Estimated by a model fitted to DFT

1. ZnS, interstitial Ti atom carrying total charge 0, zinc-blende: ML-r2SCAN rate-limiting migration barrier 1.18 eV
2. Ta in Im-3m, substitutional B on the Ta sublattice diffusing with a Ta vacancy, bcc: surrogate r2SCAN hopping barrier for long-range diffusion 1.32 eV
3. Si3N4, vacancy-mediated Ga_N (V_N partner) with charge +3, β-phase: estimated r2SCAN migration energy 3.88 eV
4. zinc-blende CdTe, Pt in interstitial configuration in the 0 charge state: ML-r2SCAN rate-limiting migration barrier 0.59 eV
5. TaN in P-6m2, Zn_N with a neighbouring V_N, WC-type: ML-predicted r2SCAN migration barrier 4.73 eV
6. SnO2, Ta_i in charge state +1, rutile: ML-r2SCAN diffusion barrier 1.45 eV
7. GaSb in F-43m, migration of interstitial Be, zinc-blende, charge +2: ML-estimated r2SCAN energy barrier for diffusion (excluding formation) 0.48 eV
8. HfO2 in Pca21, +3 state of vacancy-assisted As on O sites (with V_O), polar orthorhombic: estimated HSE06 rate-limiting migration barrier 1.94 eV
9. SiGe, ordered as zinc blende (the real alloy is random), Co on interstitial sites [+2]: ML-r2SCAN migration barrier 0.6 eV
10. InP in F-43m, W_In–V_In pair, q = 0, zinc-blende: ML-HSE06 migration barrier 2.33 eV
11. TiO2 in P42/mnm, gallium migration by the interstitial mechanism, rutile, charge +1: ML-r2SCAN rate-limiting migration barrier 0.89 eV
12. Si2N2O in Cmc21, migration of interstitial Ta, orthorhombic, charge +3: ML-estimated r2SCAN long-range migration barrier 1.27 eV
13. InGaZnO4, mobile interstitial S in the -2 charge state, ordered crystalline: ML-estimated HSE06 migration barrier 1.14 eV
14. ZnSe in F-43m, Br migration by the vacancy mechanism, zinc-blende, on Se's site, paired with a vacancy of Se, charge +1: ML-estimated r2SCAN rate-limiting migration barrier 2.19 eV
15. rock-salt TaC, As_C with a neighbouring V_C: ML-predicted r2SCAN long-range migration barrier 4.2 eV
16. wurtzite BeO, interstitially diffusing Cr in the +2 charge state: surrogate r2SCAN kinetic barrier to long-range diffusion 1.74 eV